an ML model of the study of adsorption in HSE06+D4 (starting from r2SCAN's structures) gives the Ni3S4(211) surface [Fd-3m, no. 227] an adsorption energy of H by HSE06+D4 of -0.48 eV.
ML-r2SCAN+rVV10 predicts that amorphous Ga32Sb8Se60 (remark: a learned potential made the glass) has a formation energy of -0.50 eV/atom.
ML-r2SCAN with HSE06 band edges gives Sn on Si's site in AgGeSiP3 [Cm] (remark: further charges may be stable) a transition level above valence band (0/-1) of 0.38 eV.
ML-r2SCAN+rVV10 gives tetragonal Sn(100) deposited on tetragonal CsAgO(110) (remark: this method failed a lab check) a work of separation of 0.44 J/m².
ML-r2SCANh gives NaInS2 [Pnma] (remark: without LO-TO splitting) a top optical phonon of 339 cm⁻¹.
ML-PBEsol predicts that Rb3P6N11 [P4bm] has an energy of formation of -0.67 eV per atom.
ML-r2SCAN+rVV10 gives Sr5Sb2Se2 [Cmce, no. 64] a bulk modulus of 37.8 GPa.
ML-r2SCAN+rVV10 predicts that Hg2Cs3Cl7 [I4/mmm, no. 139] has a hole mass of 0.95 m_e.